Estimates from a network trained on simulations for materials that may not exist.

crystal; method; remark; E [GPa]
amorphous indium-selenium-sulfur (59 at.% In, 3 at.% Se and 38 at.% S); ML-r2SCAN+rVV10; a learned potential made the glass; 41.8
amorphous arsenic-tellurium-selenium (30 at.% As, 17 at.% Te and 53 at.% Se); ML-r2SCAN+rVV10; a learned potential made the glass; 15.4
a-Y-Al-W-Si-O (cation ratio Y:Al:W:Si = 39:28:18:15); ML-r2SCAN+rVV10; a learned potential made the glass; 91
amorphous tin-germanium-selenium (4 at.% Sn, 13 at.% Ge and 83 at.% Se); ML-r2SCAN+rVV10; a learned potential made the glass; 13.1